Estimates for ideal, clean interfaces

Cmcm TiSi2(001) on F-43m CdS(110) / estimated r²SCAN+rVV10 (remark: this method failed a lab check: work of separation) / work of separation 0.94 J/m²
ZrGe2 (010) grown on Cu2GeSe3 (010) / estimated r²SCAN+rVV10 (remark: this method failed a lab check: work of separation) / work of separation 1.83 J/m²
Fe2B (001) grown on GeSb2Te4 (0001) / estimated r²SCAN+rVV10 (remark: this method failed a lab check: work of separation) / work of separation 2.03 J/m²
P-3m1 Mg3Sb2(10-11) on Fm-3m Mg2Sn(111) / estimated r²SCAN+rVV10 / work of separation 0.93 J/m²
P21/c Pt5Se4(001) on P-4m2 InGaP2(100) [zincblende (110)] / estimated r²SCAN+rVV10 (remark: this method failed a lab check: work of separation) / work of separation 0.84 J/m²
YGa2 (10-11) grown on Ti2O (10-10) / estimated r²SCAN+rVV10 / work of separation 3.11 J/m²
Sb2TeSe2 (0001) grown on Gd3BiO3 (20-1) / estimated r²SCAN+rVV10 / work of separation 1.23 J/m²
Cu (110) grown on ScNiSb (110) / estimated r²SCAN+rVV10 (remark: this method failed a lab check: work of separation) / work of separation 2.65 J/m²
ZrNi3 (0001) grown on LaNi2 (111) / estimated r²SCAN+rVV10 / work of separation 3.43 J/m²
Pm-3m TaIr3(100) on Pm-3m TmAu(110) / estimated r²SCAN+rVV10 / work of separation 4.04 J/m²
TiSi (001) grown on RbCl (110) / estimated r²SCAN+rVV10 (remark: this method failed a lab check: work of separation) / work of separation 0.7 J/m²
TmIn3 (110) grown on Na2S (110) / estimated r²SCAN+rVV10 (remark: this method failed a lab check: work of separation) / work of separation 1.16 J/m²
N-terminated Ta2N (11−21) (ε-Fe2N type) covered by Ce (001) / estimated r²SCAN+rVV10 (remark: this method has passed no lab check, and failed one on pairs that react) / work of separation 2.88 J/m²
LaSb (100) grown on GdNbO4 (110) / estimated r²SCAN+rVV10 (remark: this method failed a lab check: work of separation) / work of separation 0.93 J/m²
Sr2Ru3O10 (10-1) grown on NdCd (100) / estimated r²SCAN+rVV10 / work of separation 5.97 J/m²
LiCl (100) grown on HgCdTe2 (112) [zincblende (110)] / estimated r²SCAN+rVV10 / work of separation 0.2 J/m²